{"compound": "In0.625Al0.375As0.4375P0.5625/In0.0625Al0.9375As0.6875P0.3125, (001) orientation, at the in-plane lattice constant of GaAs", "method": "ML-HSE06 + SOC", "remark": "this method failed a lab check", "hole barrier from the first layer into the second [eV]": 0.31}